{"compound": "1L BiOBr contacted by IrO2(110)", "method": "ML-r2SCAN+rVV10 with HSE06 band edges", "remark": "this method failed a lab check", "Ec − EF at the interface [eV]": 0.07}
{"compound": "1L HfS2 contacted by Td-WTe2", "method": "ML-r2SCAN+rVV10 with HSE06 band edges", "remark": "this method failed a lab check", "Ec − EF at the interface [eV]": 0.24}
{"compound": "1L GaSe contacted by Ca2N", "method": "ML-r2SCAN+rVV10 with HSE06 band edges", "remark": "this method failed a lab check", "Ec − EF at the interface [eV]": 0.59}
{"compound": "1L SnO contacted by ZrSiS", "method": "ML-r2SCAN+rVV10 with HSE06 band edges", "remark": "this method failed a lab check", "Ec − EF at the interface [eV]": 2.55}